Learned estimates of DFT results for possibly hypothetical materials:

ML-r²SCAN gives a-Sn18Se82 (remark: a learned potential made the glass) a low-frequency dielectric constant of 11. ML-r²SCAN gives a-Si43C32H25 (2.476 g/cc) (remark: a learned potential made the glass) a low-frequency dielectric constant of 10. ML-r²SCAN gives amorphous As67Zn24Ga6W3 oxide (remark: a learned potential made the glass) a low-frequency dielectric constant of 9. ML-r²SCAN gives amorphous Sb19Ge5Se76 (remark: a learned potential made the glass) a low-frequency dielectric constant of 16. ML-r²SCAN predicts that amorphous Zn75Mg20Sn5 oxide (remark: a learned potential made the glass) has a low-frequency dielectric constant of 12. ML-r²SCAN gives a-P0.66Y0.34O1.125N0.69 (remark: a learned potential made the glass) a low-frequency dielectric constant of 10. ML-r²SCAN predicts that amorphous Fe77Al16Ba7 oxide (remark: a learned potential made the glass) has a low-frequency dielectric constant of 13. ML-r²SCAN predicts that amorphous 54.6Ta2O5·30.6Al2O3·14.8ZrO2 (remark: a learned potential made the glass) has a low-frequency dielectric constant of 14. ML-r²SCAN predicts that amorphous 44TiO2·32GeO2·24SiO2 (remark: a learned potential made the glass) has a low-frequency dielectric constant of 10. ML-r²SCAN gives amorphous 62.6ZrO2·25.7SrO·11.7P2O5 (remark: a learned potential made the glass) a low-frequency dielectric constant of 15. ML-r²SCAN gives amorphous 63.9Ta2O5·36.1ZrO2 (remark: a learned potential made the glass) a low-frequency dielectric constant of 20. ML-r²SCAN gives a-Si93C7 (2.512 g/cc) (remark: a learned potential made the glass) a low-frequency dielectric constant of 18. ML-r²SCAN predicts that amorphous Si59Ba34Y7 oxide (remark: a learned potential made the glass) has a low-frequency dielectric constant of 9. ML-r²SCAN predicts that amorphous Ti84Ca16 oxynitride with 6% N (remark: a learned potential made the glass) has a low-frequency dielectric constant of 29. ML-r²SCAN predicts that amorphous Ge36Sb14As45S5 (remark: a learned potential made the glass) has a low-frequency dielectric constant of 25. ML-r²SCAN predicts that amorphous 70.1SiO2·16.9Ta2O5·13Al2O3 (remark: a learned potential made the glass) has a low-frequency dielectric constant of 6.4.